Values estimated by a neural network for materials that may not exist

## Y$_{4}$Sn$_{3}$RuBa$_{2}$ (Pm)
ML-DFT-r2SCAN results
imaginary part of the interband dielectric function at 1.25 eV: 18.0

## AuAg$_{2}$CsO$_{2}$ (Pnma)
ML-DFT-HSE06 results
estimated electronic band gap E$_{g}$ with SOC included: 2.59 eV